Surrogate-model predictions

## bixbyite In2O3 in Ia-3, nearest-neighbor pair of an extra, interstitial H atom and Y on the In site
ML-estimated HSE06 results
binding energy (positive if they attract) (Y_In(0) + H_i(+1) → Y_In–H_i(+1)): 0.1 eV

## Hf0.5Zr0.5O2 in hafnia's polar orthorhombic form, with Hf and Zr in alternate (001) planes, complex of the Ti-on-Hf substitution and a single Ag atom replacing Hf at nearest-neighbour separation
surrogate HSE06 results
remark: shallow levels aren't counted
transition level above valence band (-3/-4): 4.29 eV

## monoclinic ZrO2, complex of a vacancy on the zirconium site and the zirconium vacancy
ML-predicted HSE06 results
remark: shallow levels aren't counted
location of ε(-6/-8) above the valence band edge: 2.73 eV

## orthorhombic Si2N2O, C at an O site next to a Ca_Si substitution
estimated HSE06 results
remark: shallow levels aren't counted
transition level above valence band (+2/+1): 1.08 eV

## wurtzite GaN, As_N-C_i pair
estimated HSE06 results
remark: shallow levels aren't counted
distance of the 0/-1 level below the conduction band: 0.23 eV

## θ-Al2O3, Se_O-Na_i pair
ML-predicted HSE06 results
remark: shallow levels aren't counted
ε(+2/+1) − E_V: 0.94 eV

## rutile GeO2, Se on O's site next to interstitial Cu
ML-estimated HSE06 results
remark: shallow levels aren't counted
+5/+3 ionization level above the VBM: 0.07 eV

## ferroelectric orthorhombic HfO2, single Nb atom replacing Hf next to a single La atom replacing Hf
surrogate HSE06 results
reaction energy gain for La_Hf(-1) + Nb_Hf(-2) → La_Hf–Nb_Hf(-3): 0.08 eV

## c-Si, P on Si's site next to interstitial Cu
ML-HSE06 results
defect-pair binding energy for P_Si(+1) + Cu_i(0) → P_Si–Cu_i(+1): 0.05 eV

## WC-type TaN, Fe_Ta–V_Ta pair
ML-estimated r2SCAN results
kinetic barrier to long-range diffusion: 2.99 eV

## β-Si3N4, C_i defect directly beside the C_Si substitutional defect
estimated HSE06 results
binding energy (positive if they attract) (between neutral defects): 2.98 eV

## diamond-cubic Ge in Fd-3m, complex of the Ni_i defect and Ga substituting for Ge at nearest-neighbour separation
estimated HSE06 results
remark: shallow levels aren't counted
0/-1 level relative to the VBM: 0.28 eV